Surrogate-model predictions

We ran ML-estimated HSE06 on the first-neighbour pair formed by substitutional As on the Ga site and F at a site normally held by O in β-Ga2O3 and found that its pair binding energy (As_Ga(+2) + F_O(+1) → As_Ga–F_O(+3)) is -1 eV.

When the 1NN complex of Ga substituting for C with a single N atom replacing C in C (Fd-3m) is calculated with ML-predicted HSE06, the complex binding energy with E_F at the conduction band's bottom is 1.02 eV.

When Bi on Si's site next to interstitial K in diamond cubic Si (Fd-3m) is calculated with ML-HSE06, the complex binding energy for total charge +2 is -0.32 eV.

We ran ML-predicted HSE06 on the nearest-neighbour configuration of Ta occupying one Si site and B on the Si sublattice in beta-Si3N4 and found that its charge-neutral pair binding energy is 3.92 eV.